Output of a DFT surrogate for real and hypothetical materials (not calculations):

We ran ML-r2SCAN on the (310) face of BiCsHgTe₃ (space group Cmcm, no. 63) and found that its surface energy per unit area is 0.19 J/m^2.
When O₇ScVW (space group C2/m, no. 12) is calculated with ML-r2SCAN+rVV10, the conduction-band effective mass is 1.74 mₑ.
We ran ML-r2SCAN+rVV10 with HSE06 band edges on In(101)/BaO-terminated BaTiO₃(001) and found that its n-type barrier height is 0.76 eV.
When AuCu/ZnO(101̄0) is calculated with ML-r2SCAN, the interfacial energy γ is 1.20 J/m^2.
When Sc10Nb3Sb5IrAu (space group Pmmm) is calculated with ML-r2SCAN, the bulk modulus B0 is 98 GPa.
We ran ML-r2SCAN on La2Y2InAg2Sb (space group Pm) and found that its plasma energy is 1.85 eV.
We ran ML-HSE06 + spin-orbit coupling on In0.625Ga0.375As0.0625P0.9375/Al0.5Ga0.5As0.25Sb0.75 on In0.5625Ga0.4375As(001) (remark: this method failed a lab check) and found that its conduction band offset (Al₀.₅Ga₀.₅As₀.₂₅Sb₀.₇₅ relative to In₀.₆₂₅Ga₀.₃₇₅As₀.₀₆₂₅P₀.₉₃₇₅) is 0.64 eV.
We ran ML-HSE06 on the (101̄0) face of As₂LaLi₃ (space group P6₃mc, no. 186) (from the bulk band edges) and found that its VBM depth below vacuum is 3.47 eV.
When the (131) face of La₅PdPtRh₆Zn₁₂ (space group Amm2, no. 38) is calculated with ML-r2SCAN, the work function is 3.61 eV.
We ran ML-r2SCAN on the Sr₃Nb/a-HfO₂ interface (remark: a learned potential made the glass; this method failed a lab check) and found that its eWF is 3.23 eV.
When a vacancy on the Bi sublattice in BiO₄V (space group I4₁/a, no. 88) (under the most favorable growth conditions for the defect) is calculated with ML-r2SCAN with HSE06 band edges (remark: further charges may be stable), the defect formation enthalpy with the Fermi energy at midgap is 1.94 eV.
When a-SiO₂/(Mg,P)Ox/a-HfO₂ (Mg:P = 50:50 in the interlayer) is calculated with ML-r2SCAN (remark: a learned potential made the glass; this method failed a lab check; the HfO2 is largely crystalline), the threshold voltage shift ΔVth is -0.319 V.